# Learned estimates of DFT results for real and hypothetical materials (not calculations)

At the ML-r²SCAN+rVV10 shifted to the HSE06 gap level, Tl$_{2}$ZrBr$_{4}$Cl$_{2}$ [C2/m, No. 12] shows a birefringence at long wavelengths of 0.045. According to ML-r²SCAN+rVV10 shifted to the HSE06 gap, ScSbI$_{6}$ [C2/m, No. 12] has a birefringence at long wavelengths of 0.163. At the ML-r²SCAN shifted to the HSE06 gap level, SrCa$_{2}$MoN$_{4}$ [Pbca, No. 61] shows a birefringence at long wavelengths of 0.028. At the ML-r²SCAN+rVV10 shifted to the HSE06 gap level, CsCrBeSe$_{2}$ [Cmme, No. 67] shows a birefringence at long wavelengths of 0.41. According to ML-r²SCAN shifted to the HSE06 gap, Cs2Mo4O13 [P-1] has a birefringence at long wavelengths of 0.063. According to ML-r²SCAN shifted to the HSE06 gap, BiCaO$_{2}$F [P4mm, No. 99] has a birefringence at long wavelengths of 0.121. At the ML-r²SCAN+rVV10 shifted to the HSE06 gap level, C$_{16}$H$_{15}$LiClN$_{3}$ [P$\bar{1}$, No. 2] shows a birefringence at long wavelengths of 0.35. At the ML-r²SCAN+rVV10 shifted to the HSE06 gap level, OsC$_{3}$O$_{3}$I$_{2}$ [C2/m, No. 12] shows a birefringence at long wavelengths of 0.140. At the ML-r²SCAN+U shifted to the HSE06 gap level, BeNbCoO$_{5}$ [P2$_{1}$/c, No. 14] shows a birefringence at long wavelengths of 0.125. According to ML-r²SCAN shifted to the HSE06 gap, AcAs$_{2}$PdF$_{11}$ [Pnma, No. 62] has a birefringence at long wavelengths of 0.062. According to ML-r²SCAN+rVV10 shifted to the HSE06 gap, Cs$_{2}$LiW$_{2}$NSe$_{6}$ [P$\bar{4}$2$_{1}$m, No. 113] has a birefringence at long wavelengths of 0.096. At the ML-r²SCAN shifted to the HSE06 gap level, SrFeCuF$_{6}$ [P$\bar{1}$, No. 2] shows a birefringence at long wavelengths of 0.099. At the ML-r²SCAN shifted to the HSE06 gap level, Cs$_{6}$CeNp$_{2}$CuAg$_{2}$O$_{12}$ [P$\bar{1}$, No. 2] shows a birefringence at long wavelengths of 0.126. According to ML-r²SCAN+rVV10 shifted to the HSE06 gap, CsScO(CN$_{2}$) [P4/nmm, No. 129] has a birefringence at long wavelengths of 0.30. At the ML-r²SCAN shifted to the HSE06 gap level, AuRuF6 [P-31c] shows a birefringence at long wavelengths of 0.43. According to ML-r²SCAN shifted to the HSE06 gap, Cu$_{2}$SrGeSe$_{2}$S$_{2}$ [Fmm2, No. 42] has a birefringence at long wavelengths of 0.206. According to ML-r²SCAN shifted to the HSE06 gap, Ba$_{5}$V$_{2}$O$_{4}$Se$_{8}$ [Cmce, No. 64] has a birefringence at long wavelengths of 0.221. At the ML-r²SCAN shifted to the HSE06 gap + spin-orbit coupling level, PbHfF6 [Cmme] shows a birefringence at long wavelengths of 0.0214. According to ML-r²SCAN shifted to the HSE06 gap, Ca$_{4}$Zr$_{2}$Ti$_{3}$O$_{14}$ [R$\bar{3}$, No. 148] has a birefringence at long wavelengths of 0.031. At the ML-r²SCAN+rVV10 shifted to the HSE06 gap level, C6H7CdTe2NO [P21] shows a birefringence at long wavelengths of 0.257. According to ML-r²SCAN+rVV10 shifted to the HSE06 gap, KRuHCl$_{6}$ [P1, No. 1] has a birefringence at long wavelengths of 0.210. According to ML-r²SCAN+rVV10 shifted to the HSE06 gap, RbScSe2 [R-3m] has a birefringence at long wavelengths of 0.156. According to ML-r²SCAN shifted to the HSE06 gap, SrWSiN$_{4}$ [P1, No. 1] has a birefringence at long wavelengths of 0.081. At the ML-r²SCAN+rVV10 shifted to the HSE06 gap level, Bi$_{3}$InS$_{6}$ [P2$_{1}$/m, No. 11] shows a birefringence at long wavelengths of 0.156. According to ML-r²SCAN shifted to the HSE06 gap, BaH4P2O8 [C2] has a birefringence at long wavelengths of 0.038. At the ML-r²SCAN shifted to the HSE06 gap level, NaFeSSe [Pmc21] shows a birefringence at long wavelengths of 0.30. According to ML-r²SCAN shifted to the HSE06 gap, Sr$_{2}$Cd$_{6}$O$_{11}$N$_{2}$ [R3, No. 146] has a birefringence at long wavelengths of 0.036. According to ML-r²SCAN shifted to the HSE06 gap, Sr3Y2(PO4)4 [P21/c] has a birefringence at long wavelengths of 0.0184. According to ML-r²SCAN shifted to the HSE06 gap, KRb2YF6 [#12] has a birefringence at long wavelengths of 0.0027. According to ML-r²SCAN+rVV10 shifted to the HSE06 gap, Ba2Zn4Ga4Se7S5 [P-1] has a birefringence at long wavelengths of 0.052. At the ML-r²SCAN shifted to the HSE06 gap level, YAlWO$_{6}$ [P$\bar{3}$1c, No. 163] shows a birefringence at long wavelengths of 0.061. According to ML-r²SCAN+rVV10 shifted to the HSE06 gap, MgAl$_{2}$TeSe$_{3}$ [P1, No. 1] has a birefringence at long wavelengths of 0.0251.